At the ML model of a dielectric-dependent hybrid with spin–orbit coupling level, PbZr0.5Ti0.5O3/Ba0.5Sr0.5Sn0.75Ge0.25O3 grown on K0.5Ag0.5NbO3(001) (remark: this method failed a lab check) shows a hole barrier from the first layer into the second of 1.43 eV.